Crystal; Functional; Remark; Schottky barrier to the conduction band [eV]
interface between Rh3Se8 and c-BN (110); ML-r2SCAN with HSE06 band edges; this method failed a lab check; 3.09
interface between TaAl3 and Si (100), with interfacial C; ML-r2SCAN with HSE06 band edges; this method failed a lab check; 0.42
interface between Mo5Si3 and AlP (001); ML-r2SCAN with HSE06 band edges; this method failed a lab check; 0.72
interface between TiAl and Ga2AsSb (110); ML-r2SCAN with HSE06 band edges; this method failed a lab check; -0.01
interface between MoB and Ga2AsSb (110); ML-r2SCAN with HSE06 band edges; this method failed a lab check; -0.01
interface between Eu and GaN (000-1); ML-r2SCAN with HSE06 band edges; this method failed a lab check; 1.02
LaIr2 on ZnO(10-10); ML-r2SCAN with HSE06 band edges; this method failed a lab check; -0.17
interface between ZrGe and InP (100); ML-r2SCAN with HSE06 band edges; this method failed a lab check; 0.31
interface between YS and Si (111); ML-r2SCAN with HSE06 band edges; this method failed a lab check; 0.53
interface between TiSe and ZnTe (001); ML-r2SCAN with HSE06 band edges; this method failed a lab check; 1.40
interface between YH2 and 3C-SiC (110); ML-r2SCAN with HSE06 band edges; this method failed a lab check; 0.67
interface between ScCu2Ga and SiGe (110); ML-r2SCAN with HSE06 band edges; this method failed a lab check; 0.50
interface between PtTe2 and diamond (110); ML-r2SCAN with HSE06 band edges; this method failed a lab check; 3.87
interface between ScIn3 and GaN (0001); ML-r2SCAN with HSE06 band edges; this method failed a lab check; 0.84
Ca2In on AlP(001); ML-r2SCAN with HSE06 band edges; this method failed a lab check; 0.29
interface between BaGe and Si (100); ML-r2SCAN with HSE06 band edges; this method failed a lab check; 0.36